Estimates for ideal, clean interfaces

estimated r²SCAN+rVV10 gives a L12 VRh3(100)/hexagonal ZrNi3(10-10) junction a work of separation of 5.14 J/m^2.
estimated r²SCAN+rVV10 predicts that Pm-3m MgAu(111) on R3m InSe(0001) (remark: this method failed a lab check: work of separation) has a work of separation of 0.52 J/m^2.
estimated r²SCAN+rVV10 predicts that a cementite-type Cr3C(011)/D03 LaMg3(100) junction has a work of separation of 3.05 J/m^2.
estimated r²SCAN+rVV10 predicts that a tetragonal CdZnTe2(112) [zincblende (110)]/cubic KCl(110) junction has a work of separation of 0.49 J/m^2.